Formula, Space group, Functional, Estimated band gap Eg [eV]
YSn2O3Br, I-42m, ML-DFT-HSE06, 2.37
AgCoIO6, C2, ML-DD-RSH-CAM with spin-orbit coupling, 2.09
SnLiO₂F, P2₁/m, ML-G0W0 with spin-orbit coupling, 5.28
LiPH₂S₂, Pnn2, ML-G0W0 with spin-orbit coupling, 5.23
C₇H₈BNO₂, P2, ML-DFT-HSE06, 4.39
BeK₂SiS₄, Fddd, ML-HSEsol, 4.34
Y₂TiO₇, P2₁/m, ML-DFT-HSE06, 4.08
V₂Ti₄Te₁₃, C2/c, ML-DFT-HSE06, 0.00
Cs₂Si₂GeSe₄S₆, Pm, ML-DFT-HSE06, 2.92
Sc₂InN₃, Cm, ML-DFT-HSE06, 2.10
AlBe₂Te₂N, R3m, ML-DFT-HSE06, 1.83
Sc₄Ag₂Mn₂O₁₇As₄, P1, ML-DFT-HSE06, 3.10
AlZn₃As₃, C222₁, ML-GW (G0W0 from HSE06), 1.29
Na₄SiCS₆, P-1, ML-evGW0, 4.85
NbMn₂GeTeO, R-3m, ML-DFT-HSE06, 0.00
AlCsH₄, Pnma, ML-DD-r²SCANH with spin-orbit coupling, 8.43